Surrogate-model predictions

Formula & Functional & W$_{sep}$ [J/m^2] \\
\hline
MoP(10$\bar{1}$0)/LaPd$_{3}$(111) & estimated r2SCAN+rVV10 & 2.5 \\
TiPtGe(100)/SrCuAs(10$\bar{1}$0) & estimated r2SCAN+rVV10 & 1.6 \\
V$_{3}$B$_{4}$(001)/Nb$_{5}$Te$_{4}$(110) & estimated r2SCAN+rVV10 & 2.4 \\
tetragonal MoO$_{2}$(101)/Ni$_{2}$Si(001) & estimated r2SCAN+rVV10 & 2.6 \\
I-42d CuAlTe2(001) on Pm-3m BaSnO3(110) & estimated r2SCAN+rVV10 & 1.5 \\
AlPO$_{4}$(0001)/BeO(11$\bar{2}$0) & estimated r2SCAN+rVV10 & 0.9 \\
TiSi$_{2}$(001) (Cmcm)/InBi(001) & estimated r2SCAN+rVV10 & 0.8 \\
Au(110)/PdCoO$_{2}$(01$\bar{1}$5) & estimated r2SCAN+rVV10 & 2.1 \\